Estimated by a model fitted to DFT

* film of CsCl-type NdHg(110) on cubic LaAlO3(110): estimated r2SCAN+rVV10 (remark: this method failed a lab check: work of separation) work of separation 1.76 J/m²
* Im-3m Ir3Ge7(100) on Cmcm LaRh(010): estimated r2SCAN+rVV10 work of separation 2.31 J/m²